Mg-site Li (LiMg) in MgBe₂S₃ (space group Cc) (at the allowed chemical potentials that minimize its formation energy) was studied in ML-r2SCAN with HSE06 band edges (remark: further charges may be stable), where its defect formation enthalpy with the Fermi energy at midgap equals -0.2 eV.
Within ML-r2SCAN+rVV10 with HSE06 band edges, As-site C (CAs) in In₃AlAs₄ (space group P4̄3m) (at the allowed chemical potentials that minimize its formation energy) (remark: further charges may be stable) is found to have a defect formation enthalpy with the Fermi energy at midgap of 2.3 eV.
A native Zn interstitial (Znᵢ) in CaZnTe₂ (space group Pmn2₁) (at the allowed chemical potentials that minimize its formation energy) was studied in ML-r2SCAN+rVV10 with HSE06 band edges (remark: further charges may be stable), where its defect formation enthalpy with the Fermi energy at midgap equals 1.5 eV.
P-site Hf (HfP) in cobalt diphosphide (space group P2₁/c) (at the allowed chemical potentials that minimize its formation energy) was studied in ML-r2SCAN with HSE06 band edges (remark: further charges may be stable), where its defect formation enthalpy with the Fermi energy at midgap equals 3.5 eV.
N on S's site in Ga2TeS2 (space group I41md) (in the growth that favours it most) was studied in ML-r2SCAN+rVV10 with HSE06 band edges (remark: further charges may be stable), where its defect formation enthalpy with the Fermi energy at midgap equals 1.6 eV.
Within ML-r2SCAN+rVV10 with HSE06 band edges, a native Li interstitial (Liᵢ) in LiTbS₂ (space group R3̄m) (at the allowed chemical potentials that minimize its formation energy) (remark: further charges may be stable) is found to have a defect formation enthalpy with the Fermi energy at midgap of -0.6 eV.
Within an ML model of the study of a defect (r2SCAN, against HSE06's band edges), interstitial F (Fᵢ) in Ba₄Ti₃O₁₀ (space group Fmm2) (remark: further charges may be stable) is found to have a formation energy of the defect with the Fermi level at mid-gap, under growth conditions that favour it of 1.8 eV.
Interstitial H (Hᵢ) in AuScSnS₃ (space group Pnma) was studied in an ML model of the study of a defect (r2SCAN, against HSE06's band edges) (remark: further charges may be stable), where its formation energy of the defect with the Fermi level at mid-gap, under growth conditions that favour it equals 1.3 eV.